Estimated by a model fitted to DFT

{"compound": "zinc-blende GaP", "space_group": "F-43m", "system": "Si_P substitutional defect next to one Na atom in an interstitial position", "method": "ML-estimated HSE06", "association energy for Si_P(-1) + Na_i(+1) → Si_P–Na_i(0) [eV]": 0.5}